Estimated by a model fitted to DFT

formula & functional & work of separation [J/m2] \\
\hline
P63/mmc LaSeF(0001) on Immm Rb2PtS2(011) & ML-predicted r2SCAN+rVV10 & 0.55 \\